Values estimated by a neural network for real and hypothetical materials (not calculations).

1. rhombohedral AsNaTe₂ in No. 166: ML-r²SCAN+rVV10, quasi-harmonic to first order r2SCAN-calculated average linear thermal expansivity at T = 300 K 26.6 ppm/K
2. rhombohedral BaSb₂B₂O₇ in No. 155, P_Sb defect, in the growth that favours it most: ML-r²SCAN with HSE06 band edges (remark: further charges may be stable) ΔHf (EF = E_VBM + Eg/2) 1.84 eV
3. crystalline Mo₃HfN₄/amorphous Al₂O₃ stack: ML-r2SCAN (remark: a learned potential made the glass; this method failed a lab check) effective work function (EWF) 3.45 eV
4. crystalline MgBiN₂/amorphous ZrO₂ stack, interfacial oxygen 4.5 nm⁻²: ML-r2SCAN (remark: a learned potential made the glass; this method failed a lab check) effective work function (EWF) 4.36 eV
5. trigonal Hf₂CS₂ (101̄0) surface in No. 164: ML-RPBE ΔE_OH* (RPBE) -0.29 eV
6. amorphous C70H15Bi8N7 at 1.987 g/cm³: ML-r²SCAN+rVV10 (remark: a learned potential made the glass) energy of formation 0.28 eV atom⁻¹
7. MnBeZn3Se4S in P42, neutral Se vacancy, Se-rich: ML-HSE06 formation energy E_f 3.73 eV
8. Fe(110) contact to 1L-α-In₂Se₃ (tetrahedral In down): ML-r²SCAN+rVV10 rigid work of separation 3.77 J m⁻²
9. TiN(100) contact to 1L-GaSe: ML-r²SCAN+rVV10 with HSE06 band edges (remark: this method failed a lab check) barrier height ΦBn 0.26 eV
10. CsKB8O12F2 in P321, Be on B's site: ML-r²SCAN with HSE06 band edges (remark: further charges may be stable) charge-state transition level (0/-) referenced to the VBM 2.24 eV
11. amorphous La49Ti44Mo7 oxide: ML-r2SCAN (remark: a learned potential made the glass) static relative permittivity εr 23.9
12. tetragonal Mn₆Fe₈Co₁₈Ge₁₁ in No. 123: ML-r2SCAN E_form -0.19 eV atom⁻¹